ML estimates.

a-Y0.7Pr0.3O1.5 gate dielectric on 4H-SiC by ML-r2SCAN with hybrid band edges (remark: a learned potential made the glass; this method failed a lab check; 4f levels left out) => electron injection barrier -0.14 eV
a-Zr0.6Si0.4Te1.22N0.52 gate dielectric on indium phosphide by ML-r2SCAN with hybrid band edges (remark: a learned potential made the glass; this method failed a lab check) => electron injection barrier 1.37 eV
a-Dy0.6Al0.4O1.5 gate dielectric on ML tungsten diselenide by ML-r2SCAN with hybrid band edges (remark: a learned potential made the glass; this method failed a lab check; 4f levels left out) => electron injection barrier 2.42 eV
a-Hf0.8Ti0.2O2 gate dielectric on gallium nitride by ML-r2SCAN with hybrid band edges (remark: a learned potential made the glass; this method failed a lab check) => electron injection barrier 1.38 eV
a-Ba0.6Si0.4O1.02N0.25 gate dielectric on gallium nitride by ML-r2SCAN with hybrid band edges (remark: a learned potential made the glass; this method failed a lab check) => electron injection barrier 1.48 eV
a-Si3N4 gate dielectric on InGaAs2 by ML-r2SCAN with hybrid band edges (remark: a learned potential made the glass; this method failed a lab check) => electron injection barrier 2.76 eV
a-Ti0.5Y0.5O1.07N0.46 gate dielectric on ML tungsten diselenide by ML-r2SCAN with hybrid band edges (remark: a learned potential made the glass; this method failed a lab check) => electron injection barrier 1.39 eV
amorphous N0.6Sc0.4O2.1 on monolayer MoS2 by ML-r2SCAN with hybrid band edges (remark: a learned potential made the glass; this method failed a lab check) => electron injection barrier 1.57 eV